# Machine-learning estimates (not first-principles results)

Calculations on orthorhombic CdZnSe2 (Pna2_1) with ML-DFT-r2SCAN yield an effective mass of a hole (m*_h) of 0.9 m0.
With ML-r2SCAN+rVV10, we obtain for triclinic K3LiScBe2In2Cl13 (P-1) an effective mass of a hole (m*_h) of 3 m0.
With ML-DFT-r2SCAN, we obtain for monoclinic CsGaTeS (C2/c) an effective mass of a hole (m*_h) of 1.1 m0.
Calculations on orthorhombic Cs6H4Se (Cmcm) with ML-r2SCAN+rVV10 yield an effective mass of a hole (m*_h) of 2.9 m0.
Calculations on monoclinic CsRb(O2)Cl (Cm) with ML-r2SCAN+rVV10 yield an effective mass of a hole (m*_h) of 7 m0.
With ML-DFT-r2SCAN, we obtain for La3LuMg6N8 (Cm) an effective mass of a hole (m*_h) of 1.5 m0.
With ML-r2SCAN+U, we obtain for monoclinic Bi2CuMnO6 (P2_1/c) an effective mass of a hole (m*_h) of 1.6 m0.
With ML-r2SCAN+rVV10, we obtain for trigonal Cd3PCl3 (P-3m1) an effective mass of a hole (m*_h) of 4 m0.
With ML-r2SCAN+rVV10, averaged at 300 K, we obtain for Cu2CdSiSe2Br2 (C2) a ⟨m_h*⟩ of 1.3 m0.
With ML-HSE06 with spin-orbit coupling where it matters, averaged at 300 K, over all directions, we obtain for Cd2Zn2Te3Se (P-3m1) an average effective mass of holes with the HSE06 hybrid functional of 0.5 m0.
With ML-DFT-r2SCAN, we obtain for monoclinic KRb3Na2Al2O6 (Cc) an effective mass of a hole (m*_h) of 14 m0.
Calculations on monoclinic C12H11ClO (Cc) with ML-r2SCAN+rVV10 yield an effective mass of a hole (m*_h) of 9 m0.